Compound; Space group; Case; Method; Remark; Result
a-Si0.6Zr0.4Ox; -; -; ML-r2SCAN+rVV10; a learned potential made the glass; formation energy per atom -3.20 eV per atom
Rh (001) on polar orthorhombic hafnia-type ZrO2 (210); -; -; ML-r2SCAN+rVV10 with HSE06 band edges; -; n-type SBH 2.47 eV
elemental rhodium (Rh); P63/mmc, hexagonal; dilute Tc solute; ML-r²SCAN; -; dissolution energy from the elemental solute -0.39 eV
BaRuI6; C2/c, monoclinic; -; ML-r2SCAN+rVV10; without LO-TO splitting; ω_max(Γ) 192 cm-1
(010) Mg3MoP4 surface; Pmn21, orthorhombic; from the bulk band edges; ML-r²SCAN; -; valence band maximum below the vacuum level 5.19 eV
Zn0.6875Mg0.3125S0.125Se0.875/Zn0.75Cd0.25Se on ZnSe(110); -; -; ML-HSE06+SOC; this method failed a lab check; valence band offset (first layer relative to the second layer) -0.40 eV
amorphous Ge87Al7Y6 oxynitride with 14% N; -; -; an ML model of a learned potential; -; mass density 3.64 g cm⁻³
amorphous HfSiO4/RuSr interface; -; -; ML-r²SCAN; a learned potential made the glass; W_sep (unrelaxed) 2.06 J/m²
Pt (001) on LiCl (001); -; -; ML-r2SCAN+rVV10 with HSE06 band edges; -; n-type SBH 4.53 eV
Pb (100) contact to 1L ZrSe3; -; -; ML-r2SCAN+rVV10 with HSE06 band edges; this method failed a lab check; n-type SBH 0.41 eV
CuCrBr5; C2/c, monoclinic; -; ML-HSE06; -; predicted E_gap 0.92 eV
(0001) MoRuHg2 surface; P6/mmm, hexagonal; -; an ML model of the study of adsorption in HSE06 (starting from r2SCAN+rVV10's structures); -; CO adsorption energy (HSE06) -0.17 eV
LaPd3 (110) on top of CaZrO3 (100); -; -; ML-r2SCAN+rVV10; this method failed a lab check; work of separation 1.70 J/m²
amorphous Ga0.6Y0.4O0.91N0.39 on SiGe3; -; -; ML-r2SCAN with hybrid band edges; "a learned potential made the glass; this method failed a lab check"; conduction band offset (insulator relative to the semiconductor) 0.96 eV
Rb16MgBe7Te16; Ccc2, orthorhombic; -; ML-r²SCAN; -; bulk elastic modulus 15.9 GPa
VSe2 contact to 1L PtSe2; -; -; ML-r2SCAN+rVV10; -; W_ad (unrelaxed) 0.30 J/m²
Mg2PN3; Cmc21; Ni on Mg's site; ML-r2SCAN with HSE06 band edges; further charges may be stable; ε(+1/0) − E_v 0.74 eV
Tm2Cu3Zn8Al6; P-1; -; ML-r²SCAN; 4f levels left out; predicted E_gap 0.00 eV
Sr2In2O5; Ima2; N on O's site; an ML model of the study of a defect (r2SCAN+rVV10, against HSE06's band edges); further charges may be stable; E_form (mid-gap Fermi level, growth conditions favoring the defect) 2.56 eV
C12H11ClFeO; P21, monoclinic; -; ML-r2SCAN+rVV10; -; E_form -0.09 eV per atom
Ca2Pd6B; P4/mmm; -; ML-HSE06; -; predicted E_gap 0.00 eV
amorphous Sr0.7Sc0.3O1.15 on SiGe3; -; -; ML-r2SCAN with hybrid band edges; "a learned potential made the glass; this method failed a lab check"; conduction band offset (insulator relative to the semiconductor) 1.90 eV
zirconium (Zr); P6/mmm, hexagonal; dilute Si solute; ML-r²SCAN; -; dissolution energy from the elemental solute -0.95 eV
Zr3Ga on amorphous HfO2; -; -; ML-r²SCAN; "a learned potential made the glass; this method failed a lab check"; Φ_m,eff 3.51 eV
Cu2GaAsSe4; I-42m, tetragonal; -; ML-r²SCAN; -; r2SCAN electronic dielectric constant 13.9
GdNbS4; C2/c; F on S's site; ML-r2SCAN with HSE06 band edges; further charges may be stable; ε(+1/0) − E_v 1.56 eV
BaMgCdSb2; C2221, orthorhombic; -; ML-HSE06, on the structure from r2SCAN; -; ε_∞ (HSE06) 10.9
Ba4As2O (001) on top of SnO (001); -; -; ML-r2SCAN+rVV10; this method failed a lab check; work of separation 0.36 J/m²
Zr5Np2Cr4Si4Ge4; Immm, orthorhombic; -; ML-r²SCAN; -; bulk elastic modulus 115 GPa
AuSn (10-11) on top of FeRh (110); -; -; ML-r2SCAN+rVV10; this method failed a lab check; work of separation 2.63 J/m²
La/c-BN (110) contact; -; -; ML-r²SCAN; -; interfacial energy 1.87 J/m²
CrP2S8; P-4n2; -; ML-r²SCAN; -; total (electronic + ionic) dielectric constant 6.08